Surrogate-model predictions

## InF₃(011̄2) with a Ga₂AsP(100) [zincblende (110)] overlayer
ML-estimated r²SCAN+rVV10 results
work of separation: 1 J/m²

## ZrS₂(0001) with a TiAl(101) overlayer
ML-estimated r²SCAN+rVV10 results
remark: this method failed a lab check: work of separation
work of separation: 1.4 J/m²

## ZrSiSe(001) with an YRh₂(100) overlayer
ML-estimated r²SCAN+rVV10 results
work of separation: 1.6 J/m²

## BaHCl(001) with a MgO(100) overlayer
ML-estimated r²SCAN+rVV10 results
work of separation: 0.3 J/m²

## TaN(101̄0) [P6̄m2] with a ScAl₃(100) overlayer
ML-estimated r²SCAN+rVV10 results
work of separation: 3 J/m²

## V(110) with an IrSi(101) overlayer
ML-estimated r²SCAN+rVV10 results
work of separation: 4.9 J/m²

## Pd(001) on a zircon-type YVO₄(110) substrate
ML-estimated r²SCAN+rVV10 results
remark: this method failed a lab check: a work of adhesion's change between two substrates
work of separation: 1 J/m²

## V₃Sn(100) with an Ag(111) overlayer
ML-estimated r²SCAN+rVV10 results
work of separation: 2.3 J/m²

## RuAs₂(001) with a KTaO₃(110) overlayer
ML-estimated r²SCAN+rVV10 results
work of separation: 1.1 J/m²

## R-3m Sr3P2O8(0001) on P-3c1 Mg4Nb2O9(0001)
ML-estimated r²SCAN+rVV10 results
work of separation: 2 J/m²

## Sc₂O₂S(0001) with an IrO₂(110) overlayer
ML-estimated r²SCAN+rVV10 results
remark: this method failed a lab check: work of separation
work of separation: 1.1 J/m²

## La(111) on an Al-terminated 211 MAX-type Ta₂AlC(0001) substrate
ML-estimated r²SCAN+rVV10 results
remark: this method has passed no lab check, and failed one on pairs that react
work of separation: 2.5 J/m²

## Ac₂O₃(011̄1) with a MgCl₂(0001) overlayer
ML-estimated r²SCAN+rVV10 results
work of separation: 0.5 J/m²

## ScGe(111) with a NdZn(111) overlayer
ML-estimated r²SCAN+rVV10 results
work of separation: 2 J/m²

## TiAl(101) on a C40-type NbSi₂(0001) substrate
ML-estimated r²SCAN+rVV10 results
remark: this method has passed no lab check, and failed one on pairs that react
work of separation: 4.1 J/m²

## CrBr₃(0001) with a MgCl₂(0001) overlayer
ML-estimated r²SCAN+rVV10 results
work of separation: 0.2 J/m²

## NiSi₂(110) with a Nb₃Te(110) overlayer
ML-estimated r²SCAN+rVV10 results
work of separation: 4.2 J/m²

## NbPd₃(112) with an InBi(102) overlayer
ML-estimated r²SCAN+rVV10 results
work of separation: 2 J/m²

## Pb(110) with an IrO₂(101) overlayer
ML-estimated r²SCAN+rVV10 results
work of separation: 1.8 J/m²

## P63/mmc Re(10-11) on Cmcm NiB(111)
ML-estimated r²SCAN+rVV10 results
work of separation: 5.3 J/m²

## LuMg(111) with a Mg(0001) overlayer
ML-estimated r²SCAN+rVV10 results
work of separation: 1.8 J/m²

## LiF(100) with a CoGe(001) overlayer
ML-estimated r²SCAN+rVV10 results
remark: this method failed a lab check: work of separation
work of separation: 0.8 J/m²

## Pm-3n W(100) on Fm-3m Co2FeAl(100)
ML-estimated r²SCAN+rVV10 results
work of separation: 5 J/m²

## P63/mmc AuSn(10-10) on P63/mmc Hf(0001)
ML-estimated r²SCAN+rVV10 results
work of separation: 3 J/m²